These calculated values have been blurred a little, so none is exact.

Next is a Σ3 (110) twist boundary in molybdenum with interstitial oxygen at position 2, where approximate r2SCAN meta-GGA puts the GB segregation energy E_seg per defect at -1.35 eV.
What does approximate HSE06 hybrid DFT give for the E_bind (positive = bound) for p-type limit, E_F = E_v of C on B's site next to a vacancy of N in h-BN (P63/mmc) (remark: C_B–v_N can rearrange into a lower defect)? about -1.5 eV.
Going by approximate HSE06 hybrid DFT, the ΔE for solute transfer (bulk GaAs → bulk In₀.₂₅Ga₀.₇₅As) for Te_As at the In₀.₂₅Ga₀.₇₅As/GaAs(001) interface (impurity sheet density 1.56×10¹⁴ cm⁻²) should be -0.15 eV.
With the approximate HSE06 hybrid DFT functional, the bulk-to-interface segregation energy ΔE_seg (GaN bulk reference) for cadmium sitting on aluminum or gallium sites where the Al₀.₂₅Ga₀.₇₅N layer meets the underlying GaN(0001) (impurity sheet density 2.85×10¹⁴ cm⁻²) works out to -0.07 eV.
The short answer is that the approximate r2SCAN meta-GGA minimum segregation energy for copper containing dissolved indium at 650 kelvin is -0.8 eV.
At the approximate HSE06 with spin–orbit coupling level, the E_v(Al₀.₈₁₂₅Ga₀.₁₈₇₅As₀.₀₆₂₅Sb₀.₉₃₇₅) - E_v(InAs) for Al0.8125Ga0.1875As0.0625Sb0.9375/InAs on GaSb(001) is 0.25 eV.
According to approximate HSE06 hybrid DFT, the E_bind (positive = bound) for neutral pair from neutral constituents for Ge on Al's site next to a vacancy of O in alpha-Al2O3 (R-3c) (remark: Ge_Al–v_O can rearrange into a lower defect) equals 2.2 eV.
In the approximate r2SCAN meta-GGA description of N_As at the In₀.₂₅Ga₀.₇₅As/GaAs(001) interface (impurity sheet density 1.56×10¹⁴ cm⁻²), the shift of the VBO and CBO (In₀.₂₅Ga₀.₇₅As − GaAs) is 0.1 eV.
Using approximate r2SCAN meta-GGA, we find that the E_bind (positive = bound) for (Ga_Al-Oᵢ) (q = -4) formed from Ga_Al (q = -2) + Oᵢ (q = -2) for a complex of an oxygen interstitial and gallium replacing aluminum in α-alumina (remark: some electrons of Ga_Al–O_i(-4) may be the host's own; Ga_Al–O_i(-4) may not be converged; some electrons of Ga_Al(-2) may be the host's own) is about 0.09 eV.
For the ΔE relative to the closest pair (lowest found, q = +2, d = 5.55 Å) for a complex of antimony replacing silicon and antimony replacing silicon in zinc-blende Si₀.₅Ge₀.₅ (ordered alloy), the approximate r2SCAN meta-GGA value is -0.1 eV.
We report the approximate r²SCAN+rVV10 with HSE06 band edges φ_Bn for Ag(001) bonded to LaOCl(001) as about 2.05 eV.
The E_c(PtTe₂) - E_c(PtSeS) that approximate r²SCAN+rVV10 with HSE06 band edges assigns to a PtTe₂/PtSeS van der Waals heterostructure (remark: unreliable, as it has next to no gap) is about 1.04 eV.
Turning to F on O's site next to N on O's site in α-Al2O3 (R-3c), the approximate HSE06 hybrid DFT E_bind (positive = bound) for neutral pair from neutral constituents amounts to about 6.3 eV.
If approximate r2SCAN meta-GGA is used for Sc_Al, Sc_Ga or Sc_In at the In₀.₅Al₀.₅As/In₀.₅Ga₀.₅As(001) interface (impurity sheet density 1.44×10¹⁴ cm⁻²), the resulting shift of the VBO and CBO (In₀.₅Al₀.₅As − In₀.₅Ga₀.₅As) is 0.06 eV.
For F on O's site next to interstitial F in bixbyite In2O3 (Ia-3) (remark: F_i can rearrange into a lower defect), the E_bind (positive = bound) for neutral pair from neutral constituents at the approximate HSE06 hybrid DFT level of theory is 2.67 eV.
System: P for Si in plane 4 (site 1, with 2 Ge and 2 Si as neighbours) at a contact of amorphous Ti0.62(Si,Ge)0.38 on Si0.5Ge0.5, sample 1; functional: approximate r²SCAN (VASP, unrelaxed); segregation energy relative to the bulk: -0.4 eV.
